These calculated values have been blurred a little, so none is exact

Within approximate HSE06, Al at a B site paired with B substituting for N in bulk hexagonal BN (remark: B_N(+1) may not be converged) is found to have an energy gain upon Al_B(0) + B_N(+1) + h⁺ → Al_B–B_N(+2) of 2.34 eV.